Machine-learning estimates, not calculations

Task: estimate the ML-r2SCAN+rVV10 result for tetragonal Zr₂Si(101) on orthorhombic BaAg₂(112).
Answer: work of separation W_sep 1.82 J/m^2